Rough figures, taken from calculations and perturbed at random

* YOF, N(i) in charge state -3, rhombohedral: approximate r2SCAN (remark: In r2SCAN a form with the displaced host atom further from the guest, or the host further rearranged, lies up to 0.5 eV below the lowest compact form; In r2SCAN the search met a form with two or more host atoms on other elements' sites, 1.3 eV under the path's top) energy barrier for diffusion (excluding formation) (within the (0 0 1) plane) 2.33 eV
* SnO2 [P42/mnm], interstitial Ru carrying total charge +2, rutile: approximate r2SCAN (remark: At the highest saddle the closed shell isn't the lowest electronic state; If the spin changes on the way, to 2 unpaired electrons, the barrier in r2SCAN could be as low as 1.88 eV) migration barrier (in all three dimensions) 2.6 eV